Estimated by a model fitted to DFT

| Formula | Symmetry | System | Functional | Remark | Result |
|---|---|---|---|---|---|
| 4H-SiC | - | (Ga_Si + Li_C) complex | surrogate HSE | shallow levels aren't counted | transition level above valence band (0/-1) 1.64 eV |
| HfZrO4 | Pc | Fe on Zr's site next to Ta on Hf's site, an ordered alloy | ML-estimated HSE | shallow levels aren't counted | transition level above valence band (0/-1) 3.03 eV |
| HfO2 | Pca21 | Ca on Hf's site next to Sr on Hf's site | estimated HSE | shallow levels aren't counted | transition level above valence band (-2/-4) 1.81 eV |
| alpha-Al2O3 | - | (In_Al + Ta_Al) complex | estimated HSE | shallow levels aren't counted | transition level above valence band (-1/-2) 7.32 eV |
| β-Ga2O3 | C2/m | (Mo_Ga + Ta_Ga) complex | ML-estimated HSE | shallow levels aren't counted | transition level above valence band (+3/+2) 2.4 eV |
| monoclinic ZrO2 | P21/c | (C_i + F_i) complex | ML-estimated HSE | shallow levels aren't counted | transition level above valence band (+3/+1) 2.96 eV |
| AlN | - | (Cd_Al + W_Al) complex | surrogate HSE | shallow levels aren't counted | transition level above valence band (+2/+1) 2.07 eV |
| rutile GeO2 | P42/mnm | (C_O + Ge_i) complex | ML-estimated HSE | shallow levels aren't counted | transition level above valence band (+4/+3) 0.65 eV |